Machine-learning estimates, not calculations

Crystal  Functional  Remark  Work of separation [J/m²]
P6422 TaSi2(10-10) on P42/mnm ZnF2(100)  ML-estimated r2SCAN+rVV10  this method failed a lab check: work of separation  1.73
hexagonal SrPd5(0001) on cubic InSb(100)  ML-estimated r2SCAN+rVV10  this method failed a lab check: work of separation  2.69